Estimates, from a fitted model

For each compound: ML-estimated bulk modulus B [gigapascals]; ML-estimated melting point [K]; ML-estimated atomic volume Ω [Å³]; ML-estimated shear modulus [GPa]; ML-estimated enthalpy of formation [eV/atom]
SCr2O4 100, 1600, 11.91, 53, -1.92
Gd₀.₉₄Tb₀.₀₆Ni 71, 1300, 20.7, 26, -0.33
Ba₂Mn₃O₈ 110, 1800, 13.26, 48, -2.44
Er₀.₁Eu₀.₉O₄P 130, 1600, 11.92, 58, -3.19
CaTa₆O₁₆ 190, 1900, 12.71, 49, -3.16
Pr₄S₃O₄ 90, 1900, 18.99, 41, -3.12
SmNiSO 100, 1700, 15.38, 49, -2.15
S0.1Cr0.9O2 170, 1500, 10.25, 74, -2.08